Predictions of a model fitted to DFT for real and hypothetical materials

With ML-r²SCAN+rVV10 with HSE06 band edges, we obtain for V(110) on Nb2O5(100) (B-type pentoxide structure) an n-type Schottky barrier height of 0.36 eV.
With ML-r²SCAN+rVV10 with HSE06 band edges, we obtain for the Os(0001)/TiO2(101) (rutile structure) interface an n-type Schottky barrier height of 0.82 eV.
With ML-r²SCAN+rVV10 with HSE06 band edges, we obtain for the Rh(001)/CaF2(110) (fluorite type) interface an n-type Schottky barrier height of 4.57 eV.
With ML-r²SCAN+rVV10 with HSE06 band edges, we obtain for the Ti(0001)/TiO2(110) (rutile structure) interface an n-type Schottky barrier height of 0.26 eV.
Calculations on the Al(001)/PbF2(110) (fluorite type) interface with ML-r²SCAN+rVV10 with HSE06 band edges yield an n-type Schottky barrier height of 1.85 eV.
With ML-r²SCAN+rVV10 with HSE06 band edges, we obtain for the Li(110)/CaTiO3(100) (orthorhombic perovskite type) interface an n-type Schottky barrier height of -0.06 eV.
With ML-r²SCAN+rVV10 with HSE06 band edges, we obtain for the Mo(110)/Na2O(110) (antifluorite type) interface an n-type Schottky barrier height of 0.11 eV.
Calculations on the Bi(0001)/ZnF2(110) (rutile type) interface with ML-r²SCAN+rVV10 with HSE06 band edges yield an n-type Schottky barrier height of 0.74 eV.
Calculations on the Cu3Au(111)/Nb2O5(100) (B-type pentoxide type) interface with ML-r²SCAN+rVV10 with HSE06 band edges yield an n-type Schottky barrier height of 0.33 eV.
With ML-r²SCAN+rVV10 with HSE06 band edges, we obtain for Be(0001) on MgWO4(−111) (wolframite structure) an n-type Schottky barrier height of 0.81 eV.
With ML-r²SCAN+rVV10 with HSE06 band edges, we obtain for TiN(001) on Pb-ended PbTiO3(100) (tetragonal perovskite structure) an n-type Schottky barrier height of 0.48 eV.
Calculations on the CuAu(101)/GaN(11−20) (wurtzite type) interface with ML-r²SCAN+rVV10 with HSE06 band edges yield an n-type Schottky barrier height of 1.45 eV.